| Formula | Symmetry | System | Functional | Remark | Result |
|---|---|---|---|---|---|
| CrOF(0 0 1) | No. 12 | from the bulk band edges | ML-HSE06 | - | ionisation energy 8.43 eV |
| In₀.₄₃₇₅Al₀.₅Ga₀.₀₆₂₅Sb–GaSb heterointerface (substrate: Al₀.₆₈₇₅Ga₀.₃₁₂₅Sb(001)) | - | - | ML-HSE06 + spin-orbit coupling | this method failed a lab check | conduction band offset (GaSb relative to In₀.₄₃₇₅Al₀.₅Ga₀.₀₆₂₅Sb) -0.42 eV |
| Ca2MgC3O9 | P-1 | - | ML-r²SCAN | - | estimated electronic band gap 5.75 eV |
| Sr3MgSi2O8 | C2/c | - | ML-r²SCAN | - | estimated electronic band gap 5.77 eV |
| Sr6Bi2O11 | P1 | - | ML-r²SCAN | - | electron effective mass m* 0.59 mₑ |
| SrY₆ScAl₄ | No. 71 | - | ML-r²SCAN | - | ħω_p 1.83 eV |
| amorphous gallium-phosphorus (75 at.% Ga and 25 at.% P) | - | - | ML-r2SCAN+rVV10 | a learned potential made the glass | formation energy E_f -0.06 eV per atom |
| InSbCs | Cm | - | ML-r2SCAN and r2SCAN+rVV10 | - | high-frequency dielectric constant 9.5 |
| melt-quenched amorphous TaAlOx (Ta:Al = 92:8) | - | - | ML-r²SCAN | a learned potential made the glass | static dielectric constant 17.4 |
| Mg5Se3S2 | R-3m | - | ML-HSE06 | - | estimated electronic band gap 2.97 eV |
| melt-quenched amorphous Ga–Ge–Te–S (13 at.% Ga, 19 at.% Ge, 27 at.% Te and 41 at.% S) | - | - | ML-HSE06 | a learned potential made the glass | estimated electronic band gap ignoring tail states 1.81 eV |
| amorphous Ge18Si6Te76 | - | - | ML-r2SCAN+D3 | a learned potential made the glass | energy of formation 0.07 eV per atom |
| melt-quenched amorphous Si₀.₆₁Ba₀.₂₅P₀.₁₄Ox | - | - | ML-r2SCAN with HSE06's shift | a learned potential made the glass; this method failed a lab check | estimated Tauc optical gap 6.62 eV |
| I4/mmm TiAl3(001) on Fm-3m MgS(100) | - | - | ML-r2SCAN+rVV10 with HSE06 band edges | this method failed a lab check | n-type SBH 0.77 eV |
| BaCa₂(AsO₄)₂ | No. 63 | - | ML-r²SCAN | - | ΔHf -2.49 eV per atom |
| CrP₂ on c-BN (001) | - | - | ML-r²SCAN | - | interfacial energy γ 4.31 J m⁻² |
| a-Fe–Cr–Si (69 at.% Fe, 19 at.% Cr and 12 at.% Si) | - | - | ML-r²SCAN | a learned potential made the glass; the modulus is about 15% above a fully relaxed glass's | modulus of elasticity 145 GPa |
| melt-quenched amorphous Ge–Sb–Te–Se (24 at.% Ge, 14 at.% Sb, 49 at.% Te and 13 at.% Se) | - | - | ML-r2SCAN+D3 | a learned potential made the glass | energy of formation 0.00 eV per atom |
| Al₀.₀₆₂₅Ga₀.₉₃₇₅As₀.₄₃₇₅P₀.₅₆₂₅–Si₀.₀₃₁₂₅Ge₀.₈₄₃₇₅Sn₀.₁₂₅ heterointerface (substrate: GaAs(110)) | - | - | ML-HSE06 + spin-orbit coupling | this method failed a lab check | valence band offset (Al₀.₀₆₂₅Ga₀.₉₃₇₅As₀.₄₃₇₅P₀.₅₆₂₅ relative to Si₀.₀₃₁₂₅Ge₀.₈₄₃₇₅Sn₀.₁₂₅) -1.05 eV |
| Ru₃GaSn₂ | No. 191 | - | ML-r²SCAN | - | G 73 GPa |
| melt-quenched amorphous Sr₀.₄₃Si₀.₃₉Al₀.₁₈Ox | - | - | ML-r²SCAN | a learned potential made the glass | estimated band gap Eg including band-tail states 4.22 eV |
| Hf₂PdAs(0 0 1) | No. 11 | - | ML-r²SCAN | - | surface formation energy 1.68 J m⁻² |
| Ti₉V₆Cd₂Bi₁₂O₅₀ | No. 7 | - | ML-r2SCAN+U | - | G 56 GPa |
| KCuTaSe3 | Cmcm | neutral Cu vacancy, Cu-rich | ML-r²SCAN | - | formation energy 0.22 eV |